{"compound": "MgZn3Se2O10", "space_group": "C2/c, monoclinic", "method": "ML-HSE06", "estimated smallest direct gap including spin–orbit coupling (SOC) [eV]": 3.76}
{"compound": "RaPoF6", "space_group": "R-3m, rhombohedral", "method": "ML-HSE06", "estimated smallest direct gap including spin–orbit coupling (SOC) [eV]": 4.98}
{"compound": "Cs2HgXe3Cl2F11", "space_group": "C2/m, monoclinic", "method": "ML-r2SCAN+rVV10", "estimated smallest direct gap including spin–orbit coupling (SOC) [eV]": 1.98}
{"compound": "ScCuO3", "space_group": "Pnma, orthorhombic", "method": "ML-GW (G0W0@r2SCAN)", "estimated smallest direct gap including spin–orbit coupling (SOC) [eV]": 1.25}
{"compound": "BaPtS3", "space_group": "P63/mmc, hexagonal", "method": "ML-HSE06", "estimated smallest direct gap including spin–orbit coupling (SOC) [eV]": 1.70}
{"compound": "RbCaO2Br", "space_group": "P21/m", "method": "ML-r²SCAN", "estimated smallest direct gap including spin–orbit coupling (SOC) [eV]": 3.28}
{"compound": "Rb2KTaSe4", "space_group": "I-42m, tetragonal", "method": "ML-r2SCAN+rVV10", "estimated smallest direct gap including spin–orbit coupling (SOC) [eV]": 2.24}
{"compound": "Ba2WO5", "space_group": "Pnma, orthorhombic", "method": "ML-r²SCAN", "estimated smallest direct gap including spin–orbit coupling (SOC) [eV]": 3.34}